Calculated results with some random noise added

α-Al2O3, single Y atom replacing Al and substitutional C on the Al site side by side by approximate HSE06 (remark: C_Al–Y_Al(-3) can rearrange into a lower defect; C_Al–Y_Al(-3) is lower with its parts further apart; C_Al–Y_Al(-3) has rearranged away from the named sites; the host may rearrange around C_Al(-3)) → binding energy (positive if they attract) (C_Al(-3) + Y_Al(0) → C_Al–Y_Al(-3)) 0.46 eV
HfO2 (P21/c), +1 state of interstitial Br, monoclinic by approximate r2SCAN → migration barrier (within the (1 0 0) plane) 1.39 eV